Machine-learning estimates for possibly hypothetical materials (not calculations):

1. TlGdSe2 (Pca21), selenium vacancy: ML-r2SCAN+rVV10 with HSE06 band edges (remark: further charges may be stable) ε(0/+1) − E_v 0.98 eV
2. Sc4P7Mg6(111) surface (Im-3m): ML-r²SCAN E_surf 0.67 J m⁻²
3. Na3AuO2(110) surface (P42/mnm): ML-r²SCAN E_surf 0.48 J m⁻²
4. ZnO(0001) with a VGe2 overlayer: ML-r2SCAN with HSE06 band edges (remark: this method failed a lab check) Schottky barrier height for electrons -0.52 eV
5. amorphous Al43Co27Ti19Sr11 oxide: ML-r2SCAN+rVV10 (remark: a learned potential made the glass) mass per unit volume 3.96 g/cc
6. monolayer PtSe2 on TiSe2: ML-r2SCAN+rVV10 energy per unit area to separate the interface into unrelaxed slabs 0.28 J m⁻²
7. SnAs4Se7(10-14) surface (P-3m1), from the bulk band edges: ML-r2SCAN+rVV10 IP 4.81 eV
8. SnO2(100)/InGaZnO4(11-20) interface: ML-r2SCAN+rVV10 with HSE06 band edges valence-band offset (SnO2 minus InGaZnO4) -0.91 eV
9. Cd4Te3S (R3m), interstitial Te: ML-HSE06 (remark: further charges may be stable) ε(0/+1) − E_v 0.19 eV
10. InGaP2(110) with a Hf2Pd overlayer: ML-r2SCAN with HSE06 band edges (remark: this method failed a lab check) Schottky barrier height for electrons 0.73 eV
11. LiSc(GeN2)2 (C2221): ML-HSE06 estimated energy band gap 4.03 eV
12. ZrCr2 on AlAs(001): ML-r²SCAN interfacial energy 0.27 J m⁻²